Machine-learning estimates, not calculations

We ran surrogate r²SCAN+rVV10 on TmAu (110) [Pm-3m] on top of germanium telluride (100) [Fm-3m] (remark: this method failed a lab check: work of separation) and found that its work of separation is 1.69 J/m².

When copper cadmium germanium sulfide (010) [Pmn2<sub>1</sub>] on top of magnesium iodide (01-11) [P-3m1] is calculated with surrogate r²SCAN+rVV10, the work of separation is 0.3 J/m².

We ran surrogate r²SCAN+rVV10 on BaNbO<sub>3</sub> (110) [Pm-3m] on top of hafnium tritelluride (001) [P2<sub>1</sub>/m] and found that its work of separation is 1.1 J/m².

When Nb<sub>3</sub>B<sub>2</sub> (111) [P4/mbm] on top of tungsten carbide (10-10) [P-6m2] is calculated with surrogate r²SCAN+rVV10, the work of separation is 4.88 J/m².

We ran surrogate r²SCAN+rVV10 on dimolybdenum carbide (010) [Pbcn] on top of rubidium hexachloroplumbate (110) [Fm-3m] (remark: this method failed a lab check: work of separation) and found that its work of separation is 1.96 J/m².

When the lithium gallate (100)/lithium (110) interface is calculated with surrogate r²SCAN+rVV10 (remark: this method failed a lab check: a work of adhesion's change between two substrates), the work of separation is 2.15 J/m².

When lanthanum dihydride (110) [Fm-3m] on top of ruthenium diantimonide (010) [Pnnm] is calculated with surrogate r²SCAN+rVV10 (remark: this method failed a lab check: work of separation), the work of separation is 1.42 J/m².

When I-42d CuGaSe2(110) on Pm-3m SrTiO3(110) is calculated with surrogate r²SCAN+rVV10, the work of separation is 1.01 J/m².

We ran surrogate r²SCAN+rVV10 on the yttrium oxyfluoride (0001)/titanium nitride (001) interface (remark: this method failed a lab check: a work of adhesion's change between two substrates) and found that its work of separation is 0.57 J/m².

When titanium monoboride (101) [Pnma] on top of lithium (110) [Im-3m] is calculated with surrogate r²SCAN+rVV10, the work of separation is 2.59 J/m².

When tantalum triselenide (001) [P2<sub>1</sub>/m] on top of indium monoselenide (0001) [P6<sub>3</sub>/mmc] is calculated with surrogate r²SCAN+rVV10 (remark: this method failed a lab check: work of separation), the work of separation is 0.25 J/m².

When LaMg (100) [Pm-3m] on top of Ba<sub>3</sub>SnO (100) [Pm-3m] is calculated with surrogate r²SCAN+rVV10, the work of separation is 1.49 J/m².

We ran surrogate r²SCAN+rVV10 on Fm-3m Yb(100) on C2/m Ga2O3(100) (remark: this method failed a lab check: work of separation) and found that its work of separation is 1.36 J/m².

We ran surrogate r²SCAN+rVV10 on hafnium disilicide (010) [Cmcm] on top of iron diselenide (001) [Pnnm] (remark: this method failed a lab check: work of separation) and found that its work of separation is 2.79 J/m².

We ran surrogate r²SCAN+rVV10 on Fm-3m HfO2(111) on Pnma Ca2Si(100) and found that its work of separation is 0.92 J/m².

When lithium sulfide (110) [Fm-3m] on top of AgLaOS (001) [P4/nmm] is calculated with surrogate r²SCAN+rVV10, the work of separation is 0.82 J/m².